Learned estimates of DFT results for real and hypothetical materials (not calculations)

Task: estimate the ML-r2SCAN+U result for the neutral oxygen vacancy in Ba3SrO3 [P4/nmm, No. 129] (O-rich).
Answer: formation energy 6.43 eV

Task: estimate the ML-DFT (r2SCAN) result for SiO2/HfO2 (amorphous, oxide dipole layer with Mo/Pm = 75/25) (remark: a learned potential made the glass; this method failed a lab check; the HfO2 is largely crystalline).
Answer: threshold shift -0.324 V

Task: estimate the ML model of a dielectric-dependent hybrid + SOC result for the junction between β-In0.5Al1.5O3 and β-AlGaO3 (substrate: β-In0.25Ga1.75O3(−201)) (remark: this method failed a lab check).
Answer: electron barrier from the first layer into the second -0.25 eV

Q: What does ML-r2SCAN+rVV10 give for a-SnGeSiTe (atomic ratio Sn:Ge:Si:Te = 16:24:9:51) (remark: a learned potential made the glass)?
A: The density is 5.42 g/cm³.

Task: estimate the ML-DFT (r2SCAN) result for Sc4AuSnC2 [P-6m2, No. 187].
Answer: shear modulus 60 GPa

Task: estimate the ML-DFT (r2SCAN) result for a-SiO2/a-HfO2 (Pb oxide layer) (remark: a learned potential made the glass; this method failed a lab check; the HfO2 is largely crystalline).
Answer: threshold shift -0.914 V

Task: estimate the ML-DFT (r2SCAN) result for HfZn on amorphous HfO2 (remark: a learned potential made the glass; this method failed a lab check).
Answer: effective work function 3.59 eV

Task: estimate the ML-hybrid DFT (HSE06) result for CeBi2O4Se [R-3m, No. 166].
Answer: predicted band gap 1.40 eV

Task: estimate the ML-DFT (r2SCAN) result for amorphous B85Zr15 (remark: a learned potential made the glass; the modulus is about 15% above a fully relaxed glass's).
Answer: Young's modulus 241 GPa

Q: What does ML-hybrid DFT (HSE06) give for Zn2MnBiO6 [P1, No. 1]?
A: The predicted band gap is 1.54 eV.

Task: estimate the ML-DFT (LDA) result for Cd2TiO4 [Pbam].
Answer: formation energy -2.15 eV per atom

Q: What does ML-r2SCAN+rVV10 with HSE06 band edges give for the Tm(0001)/SrO(100) interface (remark: this method failed a lab check; 4f levels left out)?
A: The electron barrier is 0.26 eV.

Q: What does ML-r2SCAN+rVV10 give for a-SiCN:H (55 at.% Si, 15 at.% C, 13 at.% N and 17 at.% H, 2.528 g/cc) (remark: a learned potential made the glass)?
A: The formation energy is -0.07 eV/atom.

Task: estimate the ML-r2SCAN+rVV10 result for BaYSiSb metallic glass (atomic ratio Ba:Y:Si:Sb = 46:38:12:4) (remark: a learned potential made the glass).
Answer: formation energy -0.25 eV/atom

Task: estimate the ML-r2SCAN+U result for MoP2O7 [P21, No. 4].
Answer: mean electron effective mass 6.8 electron masses

Task: estimate the ML-DFT (r2SCAN) result for a neutral Ge vacancy in YScGaGe [Amm2] (Ge-rich).
Answer: formation energy 2.97 eV